Output of a DFT surrogate for known or invented materials (not simulated directly).

| Formula | Symmetry | Method | Electron effective mass m* [m_0] |
|---|---|---|---|
| rubidium tin fluoride (Rb₅Sn₃F₂₁) | C2/c, #15 | ML-r2SCAN | 21.8 |